Estimates, from a fitted model

# ML-estimated band gap [electron-volts]; ML-estimated melting temperature T_m [K]; ML-estimated bulk modulus [GPa]
Ce3Sn4O5F7: 2.3, 1266, 54
Ca5(La7O13)2: 5.2, 2424, 109
Cu8GeTe6: 0.62, 1112, 57
Sr0.06Ca0.94SeO4: 5.0, 1306, 75
Hf0.02Zr0.98TaN3: 1.6, 2389, 259
NaAg5Te3: 0.58, 1040, 40.2
Cu2.07Zn1.06Ge0.86Si0.09P0.01Se4: 1.4, 1148, 68
BeS0.03Se0.97: 3.9, 2126, 89